Estimated by a model fitted to DFT

polar orthorhombic HfO2, single C atom replacing O paired with one Be atom in an interstitial position at nearest-neighbour distance by estimated HSE06 => binding energy of the pair in charge state 0 2.18 eV
α-Al2O3 (R-3c), Si occupying one O site and Zr on the Al sublattice side by side by ML-estimated HSE06 => fixed-charge binding energy for Si_O(+4) + Zr_Al(+1) → Si_O–Zr_Al(+5) -0.92 eV